Values estimated by a neural network for materials that may not exist

1. TiN(001)/TiB(101) (FeB structure): ML-r2SCAN+rVV10 (remark: this method failed a lab check) interfacial cleavage energy 2.55 J m-2
2. Sr(111)/Si3N4(10−10) (β-silicon nitride structure): ML-r2SCAN+rVV10 (remark: this method failed a lab check) interfacial cleavage energy 2.42 J m-2
3. CuAu(101)/AlF3(10−10) (rhombohedral trifluoride structure): ML-r2SCAN+rVV10 (remark: this method failed a lab check) interfacial cleavage energy 0.24 J m-2
4. CuZn(110)/AlN(11−20) (wurtzite structure): ML-r2SCAN+rVV10 (remark: this method failed a lab check) interfacial cleavage energy 1.60 J m-2
5. Ti(0001)/B-terminated ZrB2(0001) (aluminium diboride structure): ML-r2SCAN+rVV10 (remark: this method failed a lab check) interfacial cleavage energy 6.59 J m-2
6. Cu(111) on C-ended Ti3AlC(001) (antiperovskite structure): ML-r2SCAN+rVV10 (remark: this method failed a lab check) interfacial cleavage energy 3.12 J m-2
7. La(111) on TaN(110) (rock salt structure): ML-r2SCAN+rVV10 (remark: this method failed a lab check) interfacial cleavage energy 3.36 J m-2
8. Ca(001) on Nb2O5(100) (B-type pentoxide structure): ML-r2SCAN+rVV10 (remark: this method failed a lab check) interfacial cleavage energy 2.77 J m-2